Values estimated by a neural network (not calculations)

* NbO2 (#88), substitutional F impurity at the O site, growth conditions giving the lowest defect formation energy: ML-r2SCAN with HSE06 band edges (remark: further charges may be stable) formation energy with Fermi level in mid gap 0.21 eV
* amorphous In58Al24Ga14Zn4 oxide: ML-DFT (r2SCAN) (remark: a learned potential made the glass) static dielectric constant 13.6
* Ta2Be3Zn (#194): ML-r2SCAN+rVV10 bulk modulus 176 GPa
* GaAgTe3Se2 (#122), Ag self-interstitial: ML-r2SCAN+rVV10 with HSE06 band edges (remark: further charges may be stable) transition level above valence band (0/-1) 1.13 eV
* Bi2W3O12 (#29): ML-DFT (r2SCAN) hole mass 3.4 m_e
* GdBi7BeGe7Te20(11-2) surface (#8): ML-r2SCAN+rVV10 surface energy 0.39 J/m2
* HfZn11Y (#12): ML-DFT (r2SCAN) energy of formation -0.26 eV/atom
* Fm-3m YH2(111) on P63/mmc Sc2O2S(0001): ML-r2SCAN+rVV10 with HSE06 band edges (remark: this method failed a lab check) electron barrier 0.36 eV
* Hf8C4N (#12): ML-DFT (r2SCAN) estimated band gap 0.00 eV
* Sr2EuGe3O7 (#194): ML-DFT (r2SCAN) shear modulus 34.9 GPa
* Ti3Rh2Zn (P3): ML-DFT (r2SCAN) estimated band gap 0.00 eV
* Tm2O3 gate dielectric on Ga2AsSb: ML-r2SCAN with hybrid band edges (remark: a learned potential made the glass; this method failed a lab check; 4f levels left out) electron barrier 2.30 eV
* β-In0.5Al0.5GaO3/β-Ga2O3 heterostructure grown on β-Al0.5Ga1.5O3(010): an ML model of a dielectric-dependent hybrid + SOC (remark: this method failed a lab check) hole barrier from the first layer into the second 0.27 eV
* TiAl(101)/HfO2(110) (polar orthorhombic hafnia type) stack: ML-r2SCAN+rVV10 (remark: this method failed a lab check) work of separation 1.98 J/m²
* ScIn3 contact on AlSb(001): ML-r2SCAN with HSE06 band edges (remark: this method failed a lab check) electron barrier 0.66 eV
* CsAlI4 (#11): ML-DFT (r2SCAN) electronic permittivity by r2SCAN 3.21